Predictions of a model fitted to DFT for materials that may not exist.

cadmium diphosphide (I4₁22, no. 98), sulfur atom occupying a phosphorus lattice site
functional: ML-DD-RSH-CAM
remark: further charges may be stable
(0/+) level relative to the valence band maximum: 1.43 eV

BaNd₂Mo₄O₁₆ (P-1, no. 2)
functional: ML-PBEsol
bulk modulus: 60 GPa

LaₓBi₁₋ₓScO₃ (x = 0.5)/BaZrO₃ on Sr₀.₅Pb₀.₅ZrO₃(001)
functional: an ML model of a dielectric-dependent hybrid + SOC
remark: this method failed a lab check
barrier height for electrons going from La₀.₅Bi₀.₅ScO₃ to BaZrO₃: 0.46 eV

Ti₅Te₄ (110) contact to CaZnF₄ (101), coincidence cell 2
functional: ML-r²SCAN+rVV10 with HSE06 band edges
remark: this method failed a lab check
ΦBn: 1.52 eV

SrAg11 (I41/amd), neutral Ag vacancy, Ag-rich
functional: ML-r2SCAN
formation energy: 0.65 eV

Cs₂K₅Na₅As₄ (P-1, no. 2), (001) surface plane, from the bulk band edges
functional: ML-r2SCAN
ionization energy: 1.77 eV

Sr0.5Ca0.5HfO3/Ba0.5Ca0.5Sn0.25Ge0.75O3 on KTa0.75Nb0.25O3(001)
functional: an ML model of a dielectric-dependent hybrid + SOC
remark: this method failed a lab check
barrier height for electrons going from Sr₀.₅Ca₀.₅HfO₃ to Ba₀.₅Ca₀.₅Sn₀.₂₅Ge₀.₇₅O₃: -3.63 eV

glassy 60ZrO₂-17.6Ta₂O₅-22.4GeO₂ (mol%)
functional: ML-r²SCAN+rVV10
remark: a learned potential made the glass
formation energy: -3.10 eV per atom

Ba₂GaPO₆ (Fm-3m, no. 225)
functional: ML-r2SCAN
mh*: 2.01 m_e

AgIn2AlSb2Te2 (P-4m2), (100) surface
functional: ML-r²SCAN+rVV10
specific surface energy: 0.52 J/m2

Pb (001) in contact with S-terminated Ti₂SC (0001)
functional: ML-r²SCAN+rVV10
remark: this method failed a lab check
ideal work of separation (W_sep): 0.99 J/m2

ScSiTe₃ (R-3, no. 148)
functional: ML-r²SCAN+rVV10
remark: without LO-TO splitting
highest-frequency Γ mode without LO–TO splitting: 503 cm-1

Pm-3m VIr3(100) on C2/c SrGa4O7(001)
functional: ML-r²SCAN+rVV10 with HSE06 band edges
remark: this method failed a lab check
ΦBn: 0.96 eV

NaLi3CdGe2TeSe6 (Cc), (11-1) surface
functional: ML-r²SCAN+rVV10
ionization energy: 5.48 eV

PdZn₁₅P₃₂ (P1, no. 1)
functional: ML-r2SCAN
bulk modulus: 79 GPa

Cu2CdGeSe3S (Cm)
functional: ML-r2SCAN
κL (avg., isotopically pure, 300 K, r2SCAN-BTE): 4.0 W/(m·K)

Zn (0001) in contact with KTaO₃ (110)
functional: ML-r²SCAN+rVV10
remark: this method failed a lab check
ideal work of separation (W_sep): 0.53 J/m2

amorphous Zn56Ge30In14 oxide
functional: ML-r2SCAN
remark: a learned potential made the glass
static dielectric constant ε0: 11.9

Fm-3m Pd(100) on F-43m AlAs(110)
functional: ML-r²SCAN+rVV10 with HSE06 band edges
remark: this method failed a lab check
ΦBn: 0.95 eV

RbK₂GeF₈ (P2/m, no. 10), (001) surface plane
functional: ML-r2SCAN
ionization energy: 7.18 eV

Ac4Cu5Sn5Ir6 (Ibam)
functional: ML-r2SCAN
ΔEf: -0.49 eV per atom

Y₇Hf₁₂B₃Sb₃C₉ (P6₃/mmc, no. 194)
functional: ML-r2SCAN
modulus of elasticity in shear: 100 GPa

CuAlGeSe₄ (I-4, no. 82), (110) surface plane
functional: ML-RPBE
DFT (RPBE) adsorption energy for H*: 0.20 eV

In₀.₉₃₇₅Al₀.₀₆₂₅As₀.₉₃₇₅Sb₀.₀₆₂₅/In₀.₃₁₂₅Al₀.₆₈₇₅As₀.₉₃₇₅Sb₀.₀₆₂₅ on InAs(001)
functional: ML-HSE06 + SOC
remark: this method failed a lab check
barrier height for holes going from In₀.₉₃₇₅Al₀.₀₆₂₅As₀.₉₃₇₅Sb₀.₀₆₂₅ to In₀.₃₁₂₅Al₀.₆₈₇₅As₀.₉₃₇₅Sb₀.₀₆₂₅: 0.08 eV